Surrogate-model predictions

Q: What does surrogate HSE06 give for a Fe_i interstitial beside a Co interstitial in diamond cubic Si (Fd-3m)?
A: The pair binding energy (Co_i(0) + Fe_i(0) → Co_i–Fe_i(0)) is 0.34 eV.

Q: What does surrogate HSE06 give for the nearest-neighbour pair of the Cl-on-As substitution and S on the As sublattice in zinc-blende GaAs (remark: shallow levels aren't counted)?
A: The depth of the +3/+1 level below the CBM is 0.74 eV.

Q: What does estimated HSE06 give for a single Nb atom replacing Zn paired with substitutional Si on the In site at nearest-neighbour distance in crystalline InGaZnO4, with Ga and Zn ordered in rows?
A: The binding energy (Fermi level at the conduction band's bottom) is -0.12 eV.

Q: What does ML-predicted HSE06 give for a pair made of a substitutional vanadium impurity at the silicon site and a substitutional cadmium impurity at the silicon site in 4H-silicon carbide?
A: The binding energy (positive if they attract) (Cd_Si(-2) + vanadium_Si(-1) → Cd_Si–vanadium_Si(-3)) is -0.78 eV.

Q: What does ML-HSE06 give for a complex of the Ga vacancy and Nb substituting for Ga at nearest-neighbour separation in beta-Ga2O3 (C2/m)?
A: The fixed-charge binding energy for Nb_Ga(+1) + v_Ga(-3) → Nb_Ga–v_Ga(-2) is 1.63 eV.

Q: What does estimated r2SCAN give for Sb substituting Ni and migrating via a Ni vacancy in Ni (fcc)?
A: The kinetic barrier to long-range diffusion is 1.3 eV.

Q: What does ML-predicted r2SCAN meta-GGA give for diffusion of interstitial vanadium in rutile GeO2 (P42/mnm, #136) (q=+1)?
A: The migration barrier is 1.29 eV.

Q: What does estimated r2SCAN give for vacancy-mediated As_Cu (V_Cu partner) in Cu (fcc)?
A: The migration barrier is 0.84 eV.

Q: What does ML-estimated HSE06 give for the 1NN complex of an interstitial N atom with O at an interstitial site in Hf0.5Zr0.5O2 in hafnia's polar orthorhombic form, with Hf and Zr in alternate (001) planes (remark: shallow levels aren't counted)?
A: The thermodynamic +3/+2 level above the valence band is 1.45 eV.

Q: What does ML-HSE06 give for a complex of a chlorine atom occupying a germanium site and nitrogen replacing a germanium atom in diamond-cubic Ge (Fd-3m)?
A: The binding energy (positive if they attract) (Fermi level at the conduction band's bottom) is 2.04 eV.

Q: What does ML-HSE06 give for Te migration by the vacancy mechanism in HfO2 (Pca21) (polar orthorhombic, on O's site, paired with a vacancy of O, charge +1)?
A: The migration energy is 2.95 eV.

Task: estimate the ML-predicted HSE06 result for Al replacing a C atom next to Pt at a C site in diamond.
Answer: binding energy of the complex formed via Al_C(0) + Pt_C(+1) → Al_C–Pt_C(+1) 3.64 eV

Q: What does surrogate HSE06 give for Ba on Si's site next to La on Si's site in β-Si3N4 (P63/m)?
A: The binding energy of the pair in charge state -1 is 1.26 eV.

Q: What does surrogate HSE06 give for the N_O substitutional defect in the first coordination shell of a single Ca atom replacing In in bixbyite In2O3?
A: The energy released by the reaction Ca_In(-1) + N_O(0) → Ca_In–N_O(-1) is -0.11 eV.

Task: estimate the surrogate HSE06 result for Ta in interstitial configuration [+2] in tetragonal ZrO2.
Answer: long-range migration barrier 2.25 eV

Task: estimate the estimated r2SCAN result for the -2 state of Mo on Ti moving with a neighbouring V_Ti in TiO2 (P42/mnm) (rutile).
Answer: energy barrier for diffusion (excluding formation) 2.23 eV

Q: What does ML-predicted HSE06 give for Se on the O sublattice and a vacancy left by a missing O atom side by side in theta-Al2O3?
A: The binding energy of the pair in charge state +3 is -0.26 eV.

Task: estimate the ML-predicted HSE06 result for zirconium migration by the interstitial mechanism in ZnS (F-43m) (zinc-blende, charge +4).
Answer: rate-limiting migration barrier 1.93 eV

Task: estimate the surrogate HSE06 result for a nearest-neighbor pair of Si replacing a N atom and an As_N substitution in wurtzite AlN.
Answer: stabilization energy of the pair in As_N(+2) + Si_N(+3) → As_N–Si_N(+5) 0.07 eV

Task: estimate the ML-HSE06 result for one Ga atom in an interstitial position next to an extra C atom between lattice sites in wurtzite GaN.
Answer: binding energy in the neutral charge state 2.78 eV

Q: What does ML-HSE06 give for a complex of P substituting for B and substitutional F on the N site at nearest-neighbour separation in bulk hexagonal BN?
A: The binding energy of the complex formed via F_N(0) + P_B(+1) → F_N–P_B(+1) is 3.02 eV.

Task: estimate the ML-predicted HSE06 result for interstitial Ru carrying total charge +2 in zinc-blende InP.
Answer: hopping barrier for long-range diffusion 1.48 eV

Q: What does ML-estimated HSE06 give for substitutional Zr on the Si site as a nearest neighbour of N at a site normally held by O in hafnon (HfSiO4) (remark: shallow levels aren't counted)?
A: The transition level above valence band (+1/0) is 1.87 eV.

Task: estimate the estimated r2SCAN result for Y migration by the vacancy mechanism in ZnTe (F-43m) (zinc-blende, on Zn's site, paired with a vacancy of Zn, charge -1).
Answer: hopping barrier for long-range diffusion 1.48 eV

Q: What does ML-estimated HSE06 give for a Mo_Be substitution paired with substitutional Nb on the Be sublattice in wurtzite BeO (remark: shallow levels aren't counted)?
A: The CBM-referenced depth of ε(-4/-5) is 0.06 eV.

Task: estimate the estimated HSE06 result for the nearest-neighbour configuration of substitutional Se on the S site and the Si-on-S substitution in 2H-MoS2.
Answer: energy released by the reaction Se_S(0) + Si_S(-1) → Se_S–Si_S(-1) -0.01 eV

Q: What does ML-estimated HSE06 give for one Sn atom in place of a host Ga atom as a nearest neighbour of Be occupying one Ga site in zinc-blende GaP (F-43m)?
A: The binding energy (positive if they attract) (between neutral defects) is 2.63 eV.

Q: What does estimated r2SCAN give for Ca on Ta moving with a neighbouring V_Ta in TaN (P-6m2) (WC-type)?
A: The migration barrier is 3.7 eV.

Q: What does ML-estimated HSE06 give for interstitially diffusing Zr [+4] in orthorhombic Si2N2O?
A: The hopping barrier for long-range diffusion is 1.55 eV.

Task: estimate the ML-predicted r2SCAN result for Mo_i with charge +4 in Sc2O3 (bixbyite).
Answer: rate-limiting migration barrier 2.25 eV

Task: estimate the estimated HSE06 result for the interstitial C atom in the 0 charge state in ZnO (wurtzite).
Answer: long-range migration barrier 1.63 eV

Q: What does ML-predicted r2SCAN give for diffusing Ti interstitials in the +2 charge state in SnO2 (rutile)?
A: The migration barrier is 0.67 eV.